Provenance: each value below was estimated by a machine-learned model emulating the named method, and none was calculated or measured. Some random noise has been added.

Evaluating the binding energy E$_{b}$ for neutral defects (positive if bound) for La on Ge's site next to Li on Ge's site in diamond-cubic Ge (Fd-3m) with ML-predicted HSE gives about 3.04 eV.
The association energy (energy released on pairing) for neutral pair from neutral constituents that ML-predicted HSE assigns to the complex formed by an iron interstitial defect and a vanadium interstitial defect in α-germanium is about 2.3 eV.
The predicted association energy for neutral defects (positive = bound) for a boron–sodium defect pair (B(i)–Na(Si)) in zinc-blende SiGe (ordered alloy phase), using ML-predicted HSE, is 4.6 eV.
The ML-predicted HSE value of the interstitial trapping energy (energy before capture minus energy after, neutral charge states throughout) for Si-I containing a single Mn interstitial attached to a vacancy with four Ge on neighbouring lattice sites is about 2.9 eV.
ML-predicted HSE binding energy of the complex (positive = bound) for neutral defects for Cl<sub>Ge</sub>-Cr<sub>i</sub> in α-germanium: about 1.8 eV.
Checked the ML-predicted HSE pairing energy for neutral pair from neutral constituents (positive means attraction) for a Mn–Mn defect pair (Mn_i–Mn_Si) in diamond cubic silicon and got about 2.4 eV.
This section concerns Sc on Ge's site next to Se on Ge's site in zinc-blende SiGe (F-43m, an ordered alloy), whose pairing energy for neutral defects (positive if bound) in ML-predicted HSE is about 1.25 eV.
The pair binding energy (neutral defects, positive means attraction) obtained with ML-predicted HSE for the Co_Si–Naᵢ complex in silicon-I is 0.6 eV.
Property: binding energy (positive if they attract) (between neutral defects); system: a substitutional magnesium atom next to a substitutional beryllium atom in Ge; ML-predicted HSE value: about 0.6 eV.
At the ML-predicted HSE level, the binding energy of the complex (isolated defects minus complex) for neutral defects for a Ru–Mn defect pair (Ru_i–Mn_Ge) in zinc-blende Si0.5Ge0.5 (modeled as an ordered alloy) is about 1.9 eV.
The entry for Ni on Si's site next to interstitial Pd in diamond cubic Si (Fd-3m) records the ML-predicted HSE complex binding energy (energy released on pairing) for neutral pair from neutral constituents as 1.69 eV.
